# Estimates from a network trained on simulations for materials that may not exist (not calculations)

* ZnInSiO<sub>x</sub> glass (Zn:In:Si = 86:12:2): ML-r2SCAN (remark: a learned potential made the glass) static dielectric constant 12.6
* Ca<sub>0.54</sub>Si<sub>0.28</sub>B<sub>0.18</sub>O<sub>x</sub> glass: ML-r2SCAN (remark: a learned potential made the glass) static dielectric constant 9.3